Estimates, from a fitted model

# ML-estimated hardness [GPa]; ML-estimated compression modulus [GPa]
Nb0.981B1.8Ti0.2 27.0 270
Au3Ge 2.17 130
NbNiCoCr [Fm-3m] 5.7 200
Zr2Al0.14Pb0.86C 4.17 140
Nb0.15Ti0.798Mn0.042Cr2.01 8.7 190
Ti0.79Gd0.21O1.926 8.9 170
C12Cl10O 1.70 10
InSn 0.432 42
Y0.8845Pr0.0466Mg2.061Al0.008 2.54 46
Co5Ge3 6.7 180
Cr3Cu2Au3 2.54 130
Mo8Co 7.0 270
Bi2.77Cr0.15Pb0.02Te1.01Se1.73S0.32 1.02 43
PbPrCuS3 1.91 52
Sr4La0.37Ge0.63SbSe8 2.54 39
NdRh9P4 8.4 200